crystal; symmetry; system; method; remark; result
hexagonal AgNa5P2; P63/mmc; Va_Ag (q = 0) center, Ag-rich chemical potentials; ML-r2SCAN meta-GGA; -; ΔEf 1.4 eV
melt-quenched amorphous (GeO2)0.765(Al2O3)0.154(La2O3)0.08; -; -; ML-r²SCAN+rVV10; a learned potential made the glass; ΔEf -2.3 eV/atom
cubic LiPd6Ti; Fm-3m; -; ML-r2SCAN meta-GGA; -; plasma frequency 4.5 eV
trigonal Ga13Sb12Se13; P3; N_Se center; ML-HSE06 hybrid DFT; further charges may be stable; charge-state transition level (0/-) referenced to the VBM 0.1 eV
tetragonal germanium diselenide; I-42d; Fe_Ge center; ML-HSE06 hybrid DFT; further charges may be stable; charge-state transition level (0/-) referenced to the VBM 0.4 eV
AgGe3Ir2W4; Pmm2; -; ML-r2SCAN meta-GGA; -; shear modulus μ 92 GPa
PtGe/Ge (001) contact; -; -; ML-r2SCAN meta-GGA; -; energy per unit interface area 0.8 J/m2
orthorhombic CoB (210)/cubic MgSe2 (100); -; -; ML-r²SCAN+rVV10 with HSE06 band edges; this method failed a lab check; n-type SBH 1.7 eV
Hf3Si2 on InAlP2(001); -; -; ML-r2SCAN meta-GGA; -; energy per unit interface area 0.2 J/m2
bilayer GeBi2Te4; -; -; ML-r²SCAN+rVV10; this method failed a lab check; work of separation W_sep 0.31 J/m2
K0.5Ag0.5NbO3–BaSnO3 heterointerface, pseudomorphic on LaScO3(001); -; -; an ML model of a dielectric-dependent hybrid + spin-orbit coupling; this method failed a lab check; valence-band offset (K0.5Ag0.5NbO3 minus BaSnO3) 0.8 eV
a-Ni53Zr41Si6 (at.%); -; -; ML-r2SCAN meta-GGA; "a learned potential made the glass; the modulus is about 15% above a fully relaxed glass's"; modulus of elasticity in tension 101 GPa
YIn3/GaAs (001) contact; -; -; ML-r²SCAN with HSE06 band edges; this method failed a lab check; n-type SBH 0.3 eV
(010)-oriented orthorhombic AuGeS3Y surface; Cmcm; from the bulk band edges; ML-r²SCAN+rVV10; -; valence band maximum below the vacuum level 5.2 eV
P63/mmc MoS2(0001) on P63/mcm Ti5Si3(10-11); -; -; ML-r²SCAN+rVV10; this method failed a lab check; W_sep 1.6 J/m2
1L GaS on a PdBi2 electrode; -; -; ML-r²SCAN+rVV10 with HSE06 band edges; this method failed a lab check; n-type SBH 0.4 eV
Ta2C/BAs (001) contact; -; -; ML-r²SCAN with HSE06 band edges; this method failed a lab check; n-type SBH 1.1 eV
melt-quenched amorphous (HfO2)0.485(Al2O3)0.197(Y2O3)0.182(Ta2O5)0.136; -; -; ML-r²SCAN+rVV10; a learned potential made the glass; mass density (ρ) 6.9 g cm⁻³
Ca3MoO6; P-6; at 300 K; ML-r2SCAN meta-GGA; -; isotopically pure κph 3 W/m·K
melt-quenched amorphous Sc0.4Si0.3Zr0.3O1.035N0.51; -; -; ML-r²SCAN+rVV10; a learned potential made the glass; mass density (ρ) 4.1 g cm⁻³
cubic F6MoTl3; Fm-3m; -; ML-HSE06 hybrid DFT; -; high-frequency dielectric constant ε∞ 3.2
monoclinic Al5Ba7GaO22Si2Zr; C2/c; -; ML-r2SCAN meta-GGA; -; E_f -3.3 eV/atom
SrZnAsF; P4/nmm; Mg on Sr's site; ML-HSE06 hybrid DFT; further charges may be stable; charge-state transition level (0/-) referenced to the VBM 1.6 eV
triclinic In2S5Sn; P-1; -; ML-HSE06 hybrid DFT; -; predicted bandgap 1.8 eV
(111)-oriented tetragonal O2SrTeZr surface; P4mm; -; ML-r2SCAN meta-GGA; -; valence band maximum below the vacuum level 4.3 eV
orthorhombic niobium monosulfide; Pbam; -; ML-r2SCAN meta-GGA; -; electron-phonon resistivity at 300 K 69 uOhm cm
rhombohedral BaLi4P2; R-3m; Ni_Li center; ML-r²SCAN with HSE06 band edges; further charges may be stable; charge-state transition level (+/0) referenced to the VBM 0.6 eV
monoclinic Al7GdNb8O32; Pm; -; ML-r2SCAN meta-GGA; -; E_f -3.1 eV/atom
cubic Cu3In3N; Fd-3m; -; ML-r2SCAN meta-GGA; -; plasma frequency 3.6 eV
tetragonal Cs2HgTe2; P42/mcm; -; ML-r²SCAN+rVV10, quasi-harmonic to first order; -; r²SCAN orientation-averaged coefficient of linear thermal expansion at room temperature 27 ppm/°C
(211)-oriented orthorhombic AlNiV surface; Imma; -; ML-r2SCAN meta-GGA; -; electron work function 4.4 eV
triclinic O12STe3; P-1; -; ML-r2SCAN meta-GGA; without LO-TO splitting; top zone-centre optical mode 1074 cm⁻¹